Machine-learning estimates, not calculations

| Formula | Symmetry | Case | Theory | Result |
|---|---|---|---|---|
| polar orthorhombic HfO2 | Pca21, no. 29 | Mn_Hf-Y_Hf complex | estimated HSE | Eb for Mn_Hf^+ + Y_Hf^- → (Mn_Hf–Y_Hf)^0 (positive = bound) 0.29 eV |
| 4H-SiC | P63mc, no. 186 | Cu_Si-Sc_Si complex | estimated HSE | Eb for Cu_Si^0 + Sc_Si^- → (Cu_Si–Sc_Si)^- (positive = bound) 0.3 eV |